Machine-learning estimates, not calculations

{"formula": "I4/mmm VNi3(101) on Pnma Pt2Ge3(001)", "xc": "ML-r2SCAN+rVV10", "work of separation (WoS) [J/m2]": 3.77}
{"formula": "P4/mmm TiAl(001) on P4/mbm KAlF4(001)", "xc": "ML-r2SCAN+rVV10", "remark": "this method failed a lab check: work of separation", "work of separation (WoS) [J/m2]": 0.13}
{"formula": "Pnma TiSi(110) on P4/nmm HfSiS(001)", "xc": "ML-r2SCAN+rVV10", "work of separation (WoS) [J/m2]": 0.82}
{"formula": "Pm-3m ScAl₃ (110) deposited on Cmcm YGe₃ (021)", "xc": "ML-r2SCAN+rVV10", "work of separation (WoS) [J/m2]": 2.25}
{"formula": "C2/m MgV₂O₆ (10-1) deposited on Fm-3m K₂Te (110)", "xc": "ML-r2SCAN+rVV10", "work of separation (WoS) [J/m2]": 0.46}
{"formula": "Fd-3m TiW(100) [bcc (100)] on I4/mmm Rb2HgO2(001)", "xc": "ML-r2SCAN+rVV10", "remark": "this method failed a lab check: work of separation", "work of separation (WoS) [J/m2]": 2.31}
{"formula": "P6₃/mmc Ti₂InN (0001) deposited on R-3m As (0001)", "xc": "ML-r2SCAN+rVV10", "work of separation (WoS) [J/m2]": 2.84}
{"formula": "P6₃/mmc InSe (0001) deposited on Pbam Pb₃O₄ (110)", "xc": "ML-r2SCAN+rVV10", "work of separation (WoS) [J/m2]": 0.26}
{"formula": "Pbcn MgTe₂O₅ (110) deposited on Fm-3m GeTe (110)", "xc": "ML-r2SCAN+rVV10", "work of separation (WoS) [J/m2]": 0.39}
{"formula": "P6₃/mmc Zn (0001) deposited on Fm-3m YP (100)", "xc": "ML-r2SCAN+rVV10", "work of separation (WoS) [J/m2]": 1.01}
{"formula": "P63/mmc Hf(10-10) on P-3m1 ZrS2(0001)", "xc": "ML-r2SCAN+rVV10", "remark": "this method failed a lab check: work of separation", "work of separation (WoS) [J/m2]": 2.23}
{"formula": "Fd-3m Gd₂Ti₂O₇ (100) deposited on I4/mmm Sr₄As₂O (001)", "xc": "ML-r2SCAN+rVV10", "work of separation (WoS) [J/m2]": 1.15}